Properties predicted by machine learning for materials that may not exist (not calculations)

amorphous silicon lanthanum titanium oxide (Si0.84La0.09Ti0.07O1.955) | ML-r²SCAN (remark: a learned potential made the glass) | energy of formation -3.01 eV per atom
Fm-3m NaI(110) on P42/mnm SnO2(100) | ML-r2SCAN+rVV10 with HSE06 band edges | VBO (film − the substrate) 1.89 eV
amorphous zinc silicon tungsten oxide (Si/(Zn+Si+W) = 0.22, W/(Zn+Si+W) = 0.2) | ML-r2SCAN with HSE06's shift (remark: a learned potential made the glass; this method failed a lab check) | predicted optical band gap (Tauc) 4.20 eV
a-SiSrON (32.3 at.% Si, 4 at.% Sr, 54.2 at.% O and 9.6 at.% N) | ML-r2SCAN+rVV10 (remark: a learned potential made the glass) | mass density 2.65 g cm⁻³
Sr0.5Pb0.5Zr0.5Sn0.5O3/KNbO3 on AgTaO3(001) | an ML model of a dielectric-dependent hybrid+SOC (remark: this method failed a lab check) | VBO (first layer − the second layer) 0.83 eV
trigonal AgSbP2O8 in P-3 | ML-GW (G0W0@r2SCAN) | predicted energy gap 5.08 eV
stack of two TaPtAs5 monolayers | ML-r2SCAN+rVV10 (remark: this method failed a lab check) | work of separation 0.423 J/m^2
AlGaN2(0001) contacted by Mg2Cu | ML-r2SCAN with HSE06 band edges (remark: this method failed a lab check) | Schottky barrier height for electrons 1.50 eV